Compound, Space group, System, Theory, Remark, Result
Nb₂Ga₂Ca₃BaO₁₂, Cmmm, (010) facet, ML-r²SCAN, -, surface energy σ 1.15 J/m^2
CuBeC, Pm, -, ML-GGA-PBEsol, -, shear modulus G 88 GPa
I41/amd YSi2(001) on P-3m1 La2O3(01-11), -, -, ML-r2SCAN+rVV10 with HSE06 band edges, this method failed a lab check, barrier height ΦBn 1.88 eV
Ca3SbP, Pmmn, -, ML-r2SCAN+rVV10, -, shear modulus G 27.2 GPa
Hg₃Ca₄Sr₂F₁₈, C2/m, -, ML-r2SCAN+U+rVV10, -, shear modulus G 30.5 GPa
Li3Zn2NbO6, C2/c, -, ML-r2SCAN+U, -, bulk elastic modulus 114 GPa
Zr₈MgCaN₁₀, P6/mmm, (101̄0) facet, ML-r²SCAN, -, WF 2.77 eV
CsInH₂P₂O₈, P1̄, V_O, ML-DD-RSH-CAM, further charges may be stable, transition level ε(+/0) measured from the VBM 4.76 eV